crystal & symmetry & theory & interband ε2 (1.25 eV) \\
\hline
cubic Ta$_{3}$AlN$_{4}$ & Pm$\bar{3}$m & ML-r²SCAN & 13.1 \\